Surrogate-model predictions

At the estimated r2SCAN+rVV10 level, the Fm-3m scandium antimonide (100)/Fm-3m titanium carbide (100) interface shows a W$_{sep}$ of 1.1 J/m2.